Machine-learning estimates, not calculations

## F-43m GaAs(111)A on P-3m1 CaMg2Sb2(0001)
ML-r²SCAN+rVV10 results
work of separation: 0.94 J m-2

## Pm-3m Ni3Ge(100) on P63/mcm Ta5N6(10-10)
ML-r²SCAN+rVV10 results
work of separation: 5.23 J m-2

## TmIn3(110)/molybdenum digermanide (001) interface
ML-r²SCAN+rVV10 results
work of separation: 2.43 J m-2

## Cu3Al(001)/dihafnium sulfide (0001) interface
ML-r²SCAN+rVV10 results
work of separation: 3.65 J m-2

## FeAl3Si2(001)/AuSn(10-10) interface
ML-r²SCAN+rVV10 results
work of separation: 2.19 J m-2

## ScAlN2(010) [wurtzite (10-10)]/Cu2SiSe3(010) interface
ML-r²SCAN+rVV10 results
work of separation: 1.28 J m-2

## niobium-tin(111)/body-centered cubic tungsten(111) interface
ML-r²SCAN+rVV10 results
work of separation: 5.85 J m-2

## HfW2(111)/Pt2Si3(0001) interface
ML-r²SCAN+rVV10 results
work of separation: 4.54 J m-2

## tantalum diboride (0001)/zirconium monosilicide (111) interface
ML-r²SCAN+rVV10 results
work of separation: 4.34 J m-2

## Mo3B2(100)/rubidium azide (101) interface
ML-r²SCAN+rVV10 results
remark: this method failed a lab check: work of separation
work of separation: 0.95 J m-2

## BaAg5(0001)/barium orthostannate (001) interface
ML-r²SCAN+rVV10 results
remark: this method failed a lab check: work of separation
work of separation: 0.68 J m-2

## trigonal lanthanum oxide (0001)/BaMg2As2(0001) interface
ML-r²SCAN+rVV10 results
work of separation: 1.02 J m-2